According to ML-r²SCAN, from the Fermi surface, ordered Ba$_{0.5}$Sr$_{0.5}$Si$_2$Ru$_2$ in Fddd has an average plasma frequency ω$_p$ of 2.34 eV.

At the ML-r²SCAN level, Sc$_5$Ni$_2$Ru in I4/mcm shows a free-carrier plasma frequency of 2.09 eV.

According to ML-r²SCAN, La$_4$NiAl in R$\bar{3}$c has a free-carrier plasma frequency of 2.48 eV.

At the ML-r²SCAN level, Pd$_8$AlGe$_2$ in R3m shows a free-carrier plasma frequency of 4.47 eV.

According to ML-r²SCAN, Y$_4$ScMg$_5$ in P4/mmm has a free-carrier plasma frequency of 3.13 eV.

According to ML-r²SCAN, Cu2LaSc in P4/mmm, no. 123 has a free-carrier plasma frequency of 4.69 eV.

According to ML-r²SCAN, CrNi$_2$Rh$_5$ in Pbam has a free-carrier plasma frequency of 4.96 eV.

According to ML-r²SCAN+rVV10, ZnSn$_3$Te$_{24}$Ir$_8$ in C2/m has a free-carrier plasma frequency of 1.73 eV.

At the ML-r²SCAN level, SrNiCu$_2$Ga$_4$ in R$\bar{3}$m shows a free-carrier plasma frequency of 5.37 eV.

According to ML-r²SCAN, Ta$_4$Mn$_5$Nb$_4$Ge$_2$Ru$_5$ in P4/mmm has a free-carrier plasma frequency of 2.59 eV.

According to ML-r²SCAN, Cu$_2$NiIr$_2$PdRh$_2$ in Pmm2 has a free-carrier plasma frequency of 4.15 eV.

At the ML-r²SCAN level, Li$_3$HgN in Pm$\bar{3}$m shows a ħω_p (r²SCAN) of 4.31 eV.